Q: What does ML-DFT (r2SCAN) give for an amorphous SiO2/HfO2 stack with an oxide layer whose cations are 75% calcium and 25% sodium (remark: a learned potential made the glass; this method failed a lab check; the HfO2 is largely crystalline)?
A: The threshold shift is -1.096 V.

Task: estimate the ML-DFT (r2SCAN) result for amorphous SiO2/HfO2 with an oxide layer of 50% Al and 50% La (remark: a learned potential made the glass; this method failed a lab check; the HfO2 is largely crystalline).
Answer: threshold shift -0.351 V

Q: What does ML-DFT (r2SCAN) give for amorphous SiO2/HfO2 with an oxide layer of 75% Sn and 25% Li (remark: a learned potential made the glass; this method failed a lab check; the HfO2 is largely crystalline)?
A: The threshold shift is -0.269 V.

Q: What does ML-DFT (r2SCAN) give for the amorphous SiO2/HfO2 interface modified by a layer of terbium oxide (remark: a learned potential made the glass; this method failed a lab check; the HfO2 is largely crystalline)?
A: The threshold shift is -0.410 V.